Estimates for ideal, clean interfaces

When the hexagonal Mg (0001)/C-type Lu2Si2O7 (110) interface is calculated with ML-estimated r2SCAN+rVV10 (remark: this method failed a lab check: work of separation), the work of separation is 0.72 J/m².
We ran ML-estimated r2SCAN+rVV10 on the tetragonal ZrSiSe (001)/cubic Fe3O4 (100) interface and found that its work of separation is 0.7 J/m².
When the OsO2 (101)–La (001) interface is calculated with ML-estimated r2SCAN+rVV10 (remark: this method has passed no lab check, and failed one on pairs that react), the work of separation is 4.02 J/m².
We ran ML-estimated r2SCAN+rVV10 on Fd-3m TiW(110) [bcc (110)] on Cmce KO(010) (remark: this method failed a lab check: work of separation) and found that its work of separation is 0.86 J/m².
When Ni(001) on Ti-ended Ti2SC(0001) (211 MAX structure) is calculated with ML-estimated r2SCAN+rVV10 (remark: this method has passed no lab check, and failed one on pairs that react), the work of separation is 5.14 J/m².
When the cubic Ir (100)/tetragonal Ti2N (110) interface is calculated with ML-estimated r2SCAN+rVV10, the work of separation is 6.1 J/m².
When the TiAl3-type NbGa3 (001)/cubic CaS (100) interface is calculated with ML-estimated r2SCAN+rVV10 (remark: this method failed a lab check: work of separation), the work of separation is 0.73 J/m².
We ran ML-estimated r2SCAN+rVV10 on the GdFeO3-type SrRuO3 (010)/rosiaite-type PbSb2O6 (10-12) interface (remark: this method failed a lab check: work of separation) and found that its work of separation is 1.79 J/m².
We ran ML-estimated r2SCAN+rVV10 on the orthorhombic Cu2GeTe3 (010)/PuBr3-type DyCl3 (021) interface (remark: this method failed a lab check: work of separation) and found that its work of separation is 0.14 J/m².
We ran ML-estimated r2SCAN+rVV10 on the monoclinic CuAl (001)/full-Heusler Co2FeAl (100) interface and found that its work of separation is 4.9 J/m².
When the Nb2C (01−12)–Bi (0001) interface is calculated with ML-estimated r2SCAN+rVV10 (remark: this method has passed no lab check, and failed one on pairs that react), the work of separation is 1.89 J/m².
We ran ML-estimated r2SCAN+rVV10 on the cubic Laves phase MgCu2 (111)/trigonal La2O2Se (0001) interface (remark: this method failed a lab check: work of separation) and found that its work of separation is 1.07 J/m².